crystal  theory  remark  result
Pnma Sb2Se3(101) on Fd-3m Si(100)  ML-r2SCAN+rVV10 with HSE06 band edges  -  conduction band offset (Sb$_{2}$Se$_{3}$ relative to Si) 0.02 eV
KBr(110)/CaMg$_{2}$As$_{2}$(0001)  ML-r2SCAN+rVV10 with HSE06 band edges  -  conduction band offset (KBr relative to CaMg$_{2}$As$_{2}$) 0.10 eV
Si$_{3}$Ge(210) [diamond structure (310)]/BiPO$_{4}$(10$\bar{1}$0)  ML-r2SCAN+rVV10 with HSE06 band edges  -  conduction band offset (Si$_{3}$Ge relative to BiPO$_{4}$) -0.98 eV
P-6m2 InSe(0001) on P213 RuSi(110)  ML-r2SCAN+rVV10 with HSE06 band edges  -  conduction band offset (InSe relative to RuSi) -0.25 eV
Pnma GdScO3(110) on P4/ncc Sr3SiO5(110)  ML-r2SCAN+rVV10 with HSE06 band edges  4f levels left out  conduction band offset (GdScO$_{3}$ relative to Sr$_{3}$SiO$_{5}$) -0.03 eV
ZnAl$_{2}$Te$_{4}$(100)/SiO$_{2}$(101) (I$\bar{4}$2d)  ML-r2SCAN+rVV10 with HSE06 band edges  -  conduction band offset (ZnAl$_{2}$Te$_{4}$ relative to SiO$_{2}$) -1.59 eV
P2/c ZnWO4(010) on F-43m GaP(111)B  ML-r2SCAN+rVV10 with HSE06 band edges  -  conduction band offset (ZnWO$_{4}$ relative to GaP) -1.13 eV
Pmc21 AlInN2(100) [wurtzite (11-20)] on P4/nmm CaHCl(001)  ML-r2SCAN+rVV10 with HSE06 band edges  -  conduction band offset (AlInN$_{2}$ relative to CaHCl) -1.06 eV
Pnma TlAgTe(001) on C2/c BiVO4(110), fit 2  ML-r2SCAN+rVV10 with HSE06 band edges  -  conduction band offset (TlAgTe relative to BiVO$_{4}$) 0.01 eV
SrSiO$_{3}$(10$\bar{1}$)/AgCd$_{2}$GaS$_{4}$(110)  ML-r2SCAN+rVV10 with HSE06 band edges  -  conduction band offset (SrSiO$_{3}$ relative to AgCd$_{2}$GaS$_{4}$) 1.99 eV
C2/m MgMoO4(110) on R-3m KErTe2(10-14)  ML-r2SCAN+rVV10 with HSE06 band edges  4f levels left out  conduction band offset (MgMoO$_{4}$ relative to KErTe$_{2}$) -0.38 eV
SrTiO$_{3}$(100)/ZnGeN$_{2}$(010)  ML-r2SCAN+rVV10 with HSE06 band edges  -  conduction band offset (SrTiO$_{3}$ relative to ZnGeN$_{2}$) -0.72 eV
F-43m AlSb(110) on P3221 SiO2(10-10), fit 3  ML-r2SCAN+rVV10 with HSE06 band edges  -  conduction band offset (AlSb relative to SiO$_{2}$) -2.26 eV
Fm-3m CdF2(111) on P63/mmc MoTe2(0001)  ML-r2SCAN+rVV10 with HSE06 band edges  -  conduction band offset (CdF$_{2}$ relative to MoTe$_{2}$) -0.04 eV
GeSb$_{2}$Te$_{4}$(0001)/Y$_{2}$MoO$_{6}$(010)  ML-r2SCAN+rVV10 with HSE06 band edges  -  conduction band offset (GeSb$_{2}$Te$_{4}$ relative to Y$_{2}$MoO$_{6}$) -0.41 eV
RbTmS$_{2}$(0001)/Zn$_{2}$SiO$_{4}$(11$\bar{2}$0)  ML-r2SCAN+rVV10 with HSE06 band edges  4f levels left out  conduction band offset (RbTmS$_{2}$ relative to Zn$_{2}$SiO$_{4}$) 2.06 eV
Ta$_{2}$O$_{5}$(100)/AlInAs$_{2}$(001) [zincblende (100)]  ML-r2SCAN+rVV10 with HSE06 band edges  -  conduction band offset (Ta$_{2}$O$_{5}$ relative to AlInAs$_{2}$) -0.55 eV
KErTe$_{2}$(10$\bar{1}$1)/Si(110)  ML-r2SCAN+rVV10 with HSE06 band edges  4f levels left out  conduction band offset (KErTe$_{2}$ relative to Si) 0.21 eV
Mg$_{2}$Sn(111)/BeO(11$\bar{2}$0)  ML-r2SCAN+rVV10 with HSE06 band edges  -  conduction band offset (Mg$_{2}$Sn relative to BeO) -3.58 eV
SrCu$_{2}$O$_{2}$(100)/InGaO$_{3}$(0001), lattice match 2  ML-r2SCAN+rVV10 with HSE06 band edges  -  conduction band offset (SrCu$_{2}$O$_{2}$ relative to InGaO$_{3}$) 2.22 eV
In$_{2}$Si$_{2}$O$_{7}$(110)/tetragonal BaTiO$_{3}$(210)  ML-r2SCAN+rVV10 with HSE06 band edges  -  conduction band offset (In$_{2}$Si$_{2}$O$_{7}$ relative to BaTiO$_{3}$) 0.21 eV
P3221 SiO2(01-11) on F-43m TiCoSb(110)  ML-r2SCAN+rVV10 with HSE06 band edges  -  conduction band offset (SiO$_{2}$ relative to TiCoSb) 2.46 eV
ZrSiO$_{4}$(110)/InP(110)  ML-r2SCAN+rVV10 with HSE06 band edges  -  conduction band offset (ZrSiO$_{4}$ relative to InP) 1.57 eV
SrS(100)/Cu$_{2}$ZnSnS$_{4}$(001)  ML-r2SCAN+rVV10 with HSE06 band edges  -  conduction band offset (SrS relative to Cu$_{2}$ZnSnS$_{4}$) 1.02 eV
SiC(100) (F$\bar{4}$3m)/MgF$_{2}$(110)  ML-r2SCAN+rVV10 with HSE06 band edges  -  conduction band offset (SiC relative to MgF$_{2}$) -1.98 eV
RbIO$_{3}$(11$\bar{2}$0)/AlAs(110)  ML-r2SCAN+rVV10 with HSE06 band edges  -  conduction band offset (RbIO$_{3}$ relative to AlAs) -0.94 eV
BaMg$_{2}$P$_{2}$(0001)/PtS$_{2}$(0001)  ML-r2SCAN+rVV10 with HSE06 band edges  -  conduction band offset (BaMg$_{2}$P$_{2}$ relative to PtS$_{2}$) 1.12 eV
NaCl(110)/CdTe(110), lattice match 2  ML-r2SCAN+rVV10 with HSE06 band edges  -  conduction band offset (NaCl relative to CdTe) 2.37 eV
RuP$_{2}$(010)/Ba$_{2}$CaWO$_{6}$(101)  ML-r2SCAN+rVV10 with HSE06 band edges  -  conduction band offset (RuP$_{2}$ relative to Ba$_{2}$CaWO$_{6}$) -2.50 eV
trigonal GeO$_{2}$(10$\bar{1}$1)/BaMoO$_{4}$(001)  ML-r2SCAN+rVV10 with HSE06 band edges  -  conduction band offset (GeO$_{2}$ relative to BaMoO$_{4}$) -0.53 eV
SrMg$_{2}$Bi$_{2}$(0001)/BaF$_{2}$(111)  ML-r2SCAN+rVV10 with HSE06 band edges  -  conduction band offset (SrMg$_{2}$Bi$_{2}$ relative to BaF$_{2}$) -1.29 eV
Rb$_{2}$Se(110)/Na$_{2}$Te(111)  ML-r2SCAN+rVV10 with HSE06 band edges  -  conduction band offset (Rb$_{2}$Se relative to Na$_{2}$Te) -0.06 eV